ML estimates for materials that may not exist.

[ML-r²SCAN] Cu6GeSe12Ti6 (#12), (31-2) slab: DFT-r2SCAN adsorption energy of atomic nitrogen = -0.02 eV
[ML-RPBE] LaY3Co2 intermetallic (#12), (001) slab: RPBE-calculated hydrogen adsorption energy ΔE_H* = -0.77 eV
[ML-RPBE] GdMo6S8 (gadolinium molybdenum sulfide) (#148), (11-20) slab: ΔE_CO* (RPBE) = -1.03 eV
[ML-RPBE] TlHo3Se2 (thallium holmium selenide) (#71), (103) slab: RPBE-calculated sulfur adsorption energy ΔE_S* = -1.79 eV